Surrogate-model predictions

| Crystal | Space group | System | Theory | Remark | Result |
|---|---|---|---|---|---|
| anatase TiO2 | - | nearest-neighbour pair of the Al_Ti substitutional defect and a single Fe interstitial | ML-predicted HSE06 | - | binding energy with pair and constituents neutral 3.2 eV |
| ZrO2 | P21/c | Te_int^+4, monoclinic | ML-estimated r2SCAN | - | energy barrier for diffusion (excluding formation) 2.64 eV |
| α-quartz SiO2 | P3221 | Cr_i-K_i pair | estimated HSE06 | shallow levels aren't counted | position of the +1/0 level above the VBM 5.82 eV |
| 4H-SiC | - | complex of Si at an interstitial site and an extra F atom between lattice sites at nearest-neighbour separation | ML-estimated HSE06 | shallow levels aren't counted | ε(+3/+1) referenced to the valence band edge 0.46 eV |
| hexagonal La2O3 | - | Si replacing a La atom next to a Te atom occupying an O site | ML-estimated HSE06 | - | binding energy for Si_La(+1) + Te_O(0) → Si_La–Te_O(+1) 1.46 eV |
| β-Ga2O3 | - | substitutional Hf on the Ga sublattice paired with interstitial Be | ML-HSE06 | - | energy lowering upon pairing, Hf_Ga(+1) + Be_i(0) → Hf_Ga–Be_i(+1) 0.16 eV |
| ceria (CeO2) | - | Ga-on-Ce substitution next to one Be atom in place of a host Ce atom | estimated HSE06 | - | pair binding energy at total charge 0 0.95 eV |
| rutile SnO2 | P42/mnm | nearest-neighbor pair of a vacancy on the oxygen site and scandium replacing a tin atom | ML-HSE06 | - | binding energy (positive if they attract) (Sc_Sn(-1) + v_O(+2) → Sc_Sn–v_O(+1)) 1.23 eV |